{"formula": "PbBi2S4 (lead bismuth sulfide)", "sg": "P-6", "case": "T = 300 K", "xc": "ML-r2SCAN+rVV10", "lattice thermal conductivity without isotope scattering [W/m-K]": 1.0}
{"formula": "MgNi2O4 (magnesium nickel oxide)", "sg": "Imma", "case": "T = 300 K", "xc": "ML-r²SCAN", "lattice thermal conductivity without isotope scattering [W/m-K]": 28}
{"formula": "Pt4Sn3In intermetallic", "sg": "P3m1", "case": "(0001) surface plane", "xc": "ML-RPBE", "E_ad of H using RPBE [eV]": -0.1}
{"formula": "orthorhombic NiSi(001) contact on cubic PbSe(110)", "xc": "ML-r2SCAN+rVV10 with HSE06 band edges", "remark": "this method failed a lab check", "n-type Schottky barrier height [eV]": -0.3}
{"formula": "GaAs0.5Sb0.5/MgSe0.9375Te0.0625 on GaAs0.5625P0.4375(001)", "xc": "ML-HSE06+SOC", "remark": "this method failed a lab check", "conduction band offset E_c(second layer) − E_c(first layer) [eV]": 0.0}
{"formula": "hexagonal Cr2AlC(0001) contact on cubic SrS(100)", "xc": "ML-r2SCAN+rVV10 with HSE06 band edges", "remark": "this method failed a lab check", "n-type Schottky barrier height [eV]": 0.3}
{"formula": "amorphous CoFeNbB (atomic ratio Co:Fe:Nb:B = 29:26:24:21)", "xc": "ML-r²SCAN", "remark": "a learned potential made the glass; the modulus is about 15% above a fully relaxed glass's", "elastic modulus [GPa]": 177}
{"formula": "Si0.75Ge0.25/Si0.1875Ge0.8125 on Ge(110)", "xc": "ML-HSE06+SOC", "remark": "this method failed a lab check", "conduction band offset E_c(second layer) − E_c(first layer) [eV]": 0.3}
{"formula": "CoAl3O6", "sg": "P4/n", "xc": "ML-HSE06", "optical permittivity ε_opt": 3.7}
{"formula": "In0.375Al0.5625Ga0.0625As/In0.4375Al0.5625As on InP(001)", "xc": "ML-HSE06+SOC", "remark": "this method failed a lab check", "valence band offset E_v(first layer) − E_v(second layer) [eV]": 0.0}
{"formula": "amorphous SiO2/HfO2 with a mixed-oxide dipole layer (75% U, 25% Li)", "xc": "ML-r²SCAN", "remark": "a learned potential made the glass; this method failed a lab check; the HfO2 is largely crystalline", "threshold voltage shift [V]": -0.43}
{"formula": "Al4Si3 (aluminum silicide)", "sg": "R-3m", "case": "silicon–aluminum anti-site defect pair, charge: 0", "xc": "ML-r2SCAN+rVV10", "swap energy ΔE_swap for two nearby atoms [eV]": 1.1}